Surrogate-model predictions for materials that may not exist

We ran ML-HSE06+SOC on a Cd0.5625Zn0.4375Se/In0.5Al0.375Ga0.125P heterostructure on In0.75Ga0.25As(110) (remark: this method failed a lab check) and found that its conduction band offset ΔE_c (positive if lower in Zn0.4375Cd0.5625Se) is 0.4 eV.
We ran ML-r²SCAN on La4TiO4Se4 (space group C2/m) and found that its electron effective mass is 0.8 m_0.